# Neural-network predictions for possibly hypothetical materials (not calculations)

With ML-r²SCAN, we obtain for Zr₂Si (No. 140) a centroid of the phonon DOS of 213 cm^-1.

With ML-r²SCAN, we obtain for SrZn(SeO4)2 (R-3) a centroid of the phonon DOS of 374 cm^-1.

With ML-r²SCAN, we obtain for Cu3AlO6 (Pmmn) a centroid of the phonon DOS of 407 cm^-1.

With ML-r²SCAN, we obtain for K₃SnOF₅ (No. 4) a centroid of the phonon DOS of 234 cm^-1.

Calculations on KAg₃S₂ (No. 12) with ML-r²SCAN yield a centroid of the phonon DOS of 120 cm^-1.

Calculations on Mn3PtS8 (R-3m) with ML-r²SCAN+rVV10 yield a centroid of the phonon DOS of 245 cm^-1.

With ML-r²SCAN+rVV10, we obtain for Cs₇Mg₁₃Ge₃Sb₃As₁₂ (No. 216) a centroid of the phonon DOS of 155 cm^-1.

Calculations on Cs₂SnF₆ (No. 5) with ML-r²SCAN yield a centroid of the phonon DOS of 218 cm^-1.

Calculations on SrSiN₂ (No. 64) with ML-r²SCAN yield a centroid of the phonon DOS of 447 cm^-1.

Calculations on Na3WO3F3 (C2/m) with ML-r²SCAN yield a centroid of the phonon DOS of 307 cm^-1.

Calculations on CdTm2Te4 (Pnma) with ML-r²SCAN+rVV10 yield a centroid of the phonon DOS of 99 cm^-1.

Calculations on AsOF₃ (No. 39) with ML-r²SCAN+rVV10 yield a centroid of the phonon DOS of 379 cm^-1.